1. B6P(10-11)/Li3TaO4(001) junction: ML-r2SCAN+rVV10 (remark: this method failed a lab check) work of separation 1.4 J/m²
2. PtTe(0001)/AgScSe2(10-10) junction: ML-r2SCAN+rVV10 (remark: this method failed a lab check) work of separation 0.4 J/m²
3. Pm-3m LaMg(111) on P42/mnm HfO2(101): ML-r2SCAN+rVV10 (remark: this method failed a lab check) work of separation 1.5 J/m²
4. P-6m2 WC(10-10) on Pnnm OsSb2(101): ML-r2SCAN+rVV10 (remark: this method failed a lab check) work of separation 2.8 J/m²
5. KAgO(101)/Ta5N6(0001) junction: ML-r2SCAN+rVV10 (remark: this method failed a lab check) work of separation 2.5 J/m²
6. PbI2(0001) [4H polytype]/RbI(100) junction: ML-r2SCAN+rVV10 (remark: this method failed a lab check) work of separation 0.2 J/m²
7. BaZrO3(100)/LaP(100) junction, lattice match 2: ML-r2SCAN+rVV10 (remark: this method failed a lab check) work of separation 1.3 J/m²
8. monoclinic BiVO4(010)/PbPo(100) junction: ML-r2SCAN+rVV10 (remark: this method failed a lab check) work of separation 0.4 J/m²